Estimated by a model fitted to DFT

[surrogate r²SCAN+rVV10] P63/mmc InSe(0001) on Fm-3m Rb2TeCl6(111): W_sep = 0.2 J m-2
[surrogate r²SCAN+rVV10] I4/mcm Pt3Ge(112) on F-43m ZnS(110) (remark: this method failed a lab check: work of separation): W_sep = 1.28 J m-2
[surrogate r²SCAN+rVV10] Fm-3m NiSi2(111) on P63/mmc Mg(10-10): W_sep = 1.77 J m-2
[surrogate r²SCAN+rVV10] film of CaAg(001) [Cmcm] on AgCu2PS4(010) [Pmn2_1] (remark: this method failed a lab check: work of separation): W_sep = 1.44 J m-2
[surrogate r²SCAN+rVV10] film of Co(111) [Fm-3m] on Pb(111) [Fm-3m]: W_sep = 2.39 J m-2
[surrogate r²SCAN+rVV10] I41/amd YSi2(001) on Im-3m Ta(100): W_sep = 4.4 J m-2
[surrogate r²SCAN+rVV10] P43212 SiO2(100) on P-3m1 Ge2Sb2Te5(0001): W_sep = 0.71 J m-2
[surrogate r²SCAN+rVV10] film of AcH2(110) [Fm-3m] on Cr3C2(001) [Pnma]: W_sep = 1.51 J m-2
[surrogate r²SCAN+rVV10] film of CoCr2O4(100) [Fd-3m] on CuBr(100) [F-43m]: W_sep = 1.09 J m-2
[surrogate r²SCAN+rVV10] film of Mg(0001) [P6_3/mmc] on In(101) [I4/mmm]: W_sep = 1.14 J m-2
[surrogate r²SCAN+rVV10] NiAl(110) on Ca-ended CaZrO3(010) (orthorhombic perovskite structure) (remark: this method failed a lab check: a work of adhesion's change between two substrates): W_sep = 1.24 J m-2
[surrogate r²SCAN+rVV10] film of Ag(100) [Fm-3m] on Bi2Se3(0001) [R-3m] (remark: this method failed a lab check: work of separation): W_sep = 0.79 J m-2